Machine-learning estimates, not calculations

3C-silicon carbide, V_C-mediated Cu_C diffusion, charge state -1 by surrogate r²SCAN -> migration barrier 5.01 eV
rutile germanium dioxide, diffusion of interstitial Mn, charge state +3 by surrogate r²SCAN -> migration barrier 0.86 eV
fluorite-type cobalt disilicide, V_Si-mediated As_Si diffusion by surrogate r²SCAN -> migration barrier 1.99 eV
rutile titanium dioxide, diffusion of interstitial Ta, charge state +3 by estimated r²SCAN -> migration barrier 1.74 eV
zinc-blende ZnSe, diffusion of interstitial Zr, charge state +2 by ML-predicted HSE06 -> migration barrier 1.42 eV
ZrSiO4 (I41/amd), In migration by the interstitial mechanism, zircon-type, charge +3 by surrogate r²SCAN -> migration barrier 0.36 eV
zinc-blende ZnTe, diffusion of interstitial Ge, charge state 0 by ML-estimated r²SCAN -> migration barrier 0.56 eV
bixbyite yttrium oxide, diffusion of interstitial P, charge state -1 by estimated r²SCAN -> migration barrier 1.39 eV